Surrogate-model predictions

hexagonal La2O3, C_O-Ca_La pair | ML-estimated HSE06 (remark: shallow levels aren't counted) | position of the +5/+3 level above the VBM 2.67 eV
bixbyite In2O3, phosphorus substituting for indium next to an O_i interstitial | ML-HSE06 (remark: shallow levels aren't counted) | transition level above valence band (+2/0) 1.71 eV
zinc-blende GaAs, Na_Ga substitutional defect immediately neighbouring interstitial F | surrogate HSE06 (remark: shallow levels aren't counted) | location of ε(0/-1) above the valence band edge 0.18 eV
β-silicon nitride (space group No. 176), complex of the vanadium interstitial and gallium on the silicon site | ML-estimated HSE06 (remark: shallow levels aren't counted) | (−1/0) acceptor level above the valence band 4.38 eV
B4 ZnO, Zn monovacancy adjacent to one Li atom in an interstitial position | estimated HSE06 | binding energy (positive if they attract) (v_Zn(-1) + Li_i(+1) → v_Zn–Li_i(0)) 1.83 eV
m-HfO2, As_O-Cr_i complex | surrogate HSE06 (remark: shallow levels aren't counted) | CBM-referenced depth of ε(+1/0) 2.34 eV
SiC (space group F-43m), Ta migration by the interstitial mechanism, 3C, charge +2 | surrogate HSE06 | migration barrier 1.82 eV
α-Al2O3, Hf on the Al sublattice as a nearest neighbour of Fe at a site normally held by Al | surrogate HSE06 | binding energy (positive if they attract) (Fe_Al(-1) + Hf_Al(-1) → Fe_Al–Hf_Al(-2)) 1.17 eV
In0.5Ga0.5As, with In and Ga in alternate (001) planes (the real alloy is mostly random), I on As moving with a neighbouring V_As in charge state +3 | ML-r2SCAN | migration enthalpy 2.42 eV
MgO (space group Fm-3m), migration of interstitial Ge, rock-salt, charge +4 | ML-estimated HSE06 | kinetic barrier to long-range diffusion 2.44 eV
wurtzite BeO (space group P63mc), complex of C on the Be site and Li in place of one Be atom | estimated HSE06 (remark: shallow levels aren't counted) | +1/-1 charge-state transition energy above the VBM 5.69 eV
bulk hexagonal BN, C_B substitutional defect adjacent to a single Ta atom replacing B | estimated HSE06 (remark: shallow levels aren't counted) | energy of the +1/0 transition above the valence band top 3.54 eV
silicon, Pt_Si-Mn_i complex | ML-estimated HSE06 (remark: shallow levels aren't counted) | ε(+1/0) above the valence band maximum 0.67 eV
Hf0.5Zr0.5O2 in hafnia's polar orthorhombic form, with Hf and Zr in alternate (001) planes, F on O's site next to P on Hf's site | ML-predicted HSE06 | reaction energy gain for F_O(+1) + P_Hf(-3) → F_O–P_Hf(-2) 0.96 eV
zinc-blende InP, substitutional F on the P site directly beside an extra Be atom between lattice sites | ML-HSE06 | binding energy when E_F lies at the conduction band's bottom 1.38 eV
rutile TiO2 (space group P42/mnm), first-neighbour pair formed by substitutional C on the O site and an extra H atom between lattice sites | estimated HSE06 | binding energy (positive if they attract) (C_O(+4) + H_i(+1) → C_O–H_i(+5)) 0.35 eV